Surrogate-model predictions

## MgPd(100) (Pm-3m) on a MgI2(0001) (P-3m1) substrate
surrogate r²SCAN+rVV10 results
remark: this method failed a lab check: work of separation
work of interfacial separation: 0.6 J/m²